Surrogate-model predictions

Formula; Symmetry; Case; Functional; Remark; Result
alpha-alumina; -; Ge_Al-Sc_Al; ML-estimated HSE; shallow levels aren't counted; (-/3-) charge transition level above the VBM 7.48 eV
orthorhombic hafnium oxide; Pca21, #29; F_O-Ni_i; surrogate HSE; shallow levels aren't counted; (3+/2+) charge transition level above the VBM 2.16 eV
silicon-I; -; S_Si-Sc_Si; ML-predicted HSE; shallow levels aren't counted; (+/0) charge transition level above the VBM 0.92 eV
zinc-blende InP; F-43m; interstitial Cr next to interstitial Mn; surrogate HSE; shallow levels aren't counted; (2+/+) charge transition level above the VBM 0.54 eV